Machine-learning estimates, not calculations

compound & space group & system & functional & result \\
\hline
4H-carborundum & - & Te–Ti defect pair (Te$_{\mathrm{C}}$–Ti$_{\mathrm{Si}}$) & ML-HSE06 & binding energy (positive if they attract) (Te_C(0) + Ti_Si(-1) → Te_C–Ti_Si(-1)) 1.14 eV \\
C & Fd-3m & B on C's site next to interstitial Na & estimated HSE06 & binding energy (positive if they attract) (Fermi level at the conduction band's bottom) 1.25 eV \\
alpha-quartz silicon(IV) oxide & P3$_2$21 & vacancy–K defect pair (V$_{\mathrm{O}}$–K$_{\mathrm{i}}$) & ML-estimated HSE06 & binding energy (positive if they attract) (Fermi level at mid-gap) 0.15 eV \\
ceria (ceric oxide) & - & Si at the O position neighboring Ag at the Ce position & ML-HSE06 & binding energy (positive if they attract) (Ag_Ce(-3) + Si_O(+2) → Ag_Ce–Si_O(-1)) 2.68 eV \\